ML estimates (not calculations)

| formula | symmetry | system | method | remark | result |
|---|---|---|---|---|---|
| Cu2SnSeS2 | P21/c | Se on Sn's site, in the growth that favours it most | ML-r2SCAN+rVV10 with HSE06 band edges | further charges may be stable | defect formation energy E^f for a mid-gap Fermi level 2.02 eV |
| C₇H₁₁NOS | P1̄ | oxygen monovacancy, in the growth that favours it most | ML-r2SCAN with HSE06 band edges | further charges may be stable | defect formation energy E^f for a mid-gap Fermi level 0.65 eV |
| Ag₂₄FeP₇Te₃₂ | P1 | substitutional yttrium on the iron site, in the growth that favours it most | ML-r2SCAN+rVV10 with HSE06 band edges | further charges may be stable | defect formation energy E^f for a mid-gap Fermi level 1.45 eV |
| Au₃SnP₇ | P2₁/m | substitutional carbon on the phosphorus site, in the growth that favours it most | ML-r2SCAN with HSE06 band edges | further charges may be stable | defect formation energy E^f for a mid-gap Fermi level 1.68 eV |
| CaMn₃Te₄ | Cm | substitutional lithium on the calcium site, in the growth that favours it most | ML-r2SCAN with HSE06 band edges | further charges may be stable | defect formation energy E^f for a mid-gap Fermi level -0.15 eV |
| Ag6CO4(SO4) | I41/amd | interstitial H | an ML model of the study of a defect (r2SCAN, against HSE06's band edges) | further charges may be stable | defect formation energy at mid-gap under the most favorable growth conditions 1.09 eV |
| AlN | P6₃mc | substitutional gallium on the aluminum site, in the growth that favours it most | ML-r2SCAN with HSE06 band edges | further charges may be stable | defect formation energy E^f for a mid-gap Fermi level 0.29 eV |
| BaPd6Ge2S8 | Pbcm | Ge vacancy, in the growth that favours it most | ML-r2SCAN with HSE06 band edges | further charges may be stable | defect formation energy E^f for a mid-gap Fermi level 1.76 eV |
| MgCdTeSe | R3m | Li on Cd's site, in the growth that favours it most | ML-r2SCAN+rVV10 with HSE06 band edges | further charges may be stable | defect formation energy E^f for a mid-gap Fermi level 0.01 eV |
| MgAl₂O₄ | Imma | oxygen self-interstitial, in the growth that favours it most | ML-r2SCAN with HSE06 band edges | further charges may be stable | defect formation energy E^f for a mid-gap Fermi level 3.95 eV |
| Si₅W₈O₂₂ | P6₃/m | substitutional thorium on the oxygen site, in the growth that favours it most | ML-r2SCAN with HSE06 band edges | further charges may be stable | defect formation energy E^f for a mid-gap Fermi level 5.37 eV |
| Na5Gd4Si4O16F | I-4 | P on Si's site, in the growth that favours it most | ML-r2SCAN with HSE06 band edges | further charges may be stable | defect formation energy E^f for a mid-gap Fermi level -0.39 eV |
| La₃YO₆ | R3̄ | substitutional zirconium on the lanthanum site, in the growth that favours it most | ML-r2SCAN with HSE06 band edges | further charges may be stable | defect formation energy E^f for a mid-gap Fermi level -0.76 eV |
| CaSe | Fm3̄m | selenium monovacancy, in the growth that favours it most | ML-r2SCAN+rVV10 with HSE06 band edges | further charges may be stable | defect formation energy E^f for a mid-gap Fermi level -0.25 eV |
| Cd₈Ga₇AlP₈S₈ | P1 | substitutional lithium on the cadmium site, in the growth that favours it most | ML-r2SCAN+rVV10 with HSE06 band edges | further charges may be stable | defect formation energy E^f for a mid-gap Fermi level 0.40 eV |
| Ca₄BeS₅ | I4̄ | substitutional fluorine on the sulfur site, in the growth that favours it most | ML-r2SCAN with HSE06 band edges | further charges may be stable | defect formation energy E^f for a mid-gap Fermi level 0.26 eV |